These calculated values have been blurred a little, so none is exact.

The value we adopt for the approximate HSE06 + spin-orbit coupling electron barrier from the first layer into the second of the GaSb/Al0.875Ga0.125As0.5Sb0.5 heterojunction, pseudomorphic on GaSb(001) is about 0.20 eV.
What does approximate r²SCAN+rVV10 with HSE06 band edges give for the electron barrier of K(111) (Im-3m) deposited on GeSb2Te4(0001) (R-3m) (remark: this method failed a lab check: a barrier's change between two metals on one substrate)? about -0.5 eV.
Note on C_Si at the a-Ti0.50Si0.50/Si contact (plane 4, site 1, 4 Si neighbours, wide sample 5): shift of the electron barrier with approximate HSE06 + spin-orbit coupling is about 0.06 eV.
For the B–Ga complex (BSi–GaSi) in diamond cubic Si (Fd-3m), the transition level above valence band (-1/-2) at the approximate r2SCAN level of theory is about 0.3 eV.
Approximate HSE06 puts the segregation energy (from the interior of GaN) for Al in place of Ga or In at the interface of In0.25Ga0.75N on GaN(0001) (2.85×10¹⁴ per cm²) at about -0.07 eV.
The approximate r2SCAN result for the upper bound on the migration barrier (in all three dimensions) of migration of the Br interstitial in zircon-type HfSiO4 (charge state -1) (remark: In r2SCAN a form with the displaced host atom further from the guest, or the host further rearranged, lies up to 1.1 eV below the lowest compact form) is about 1.05 eV.
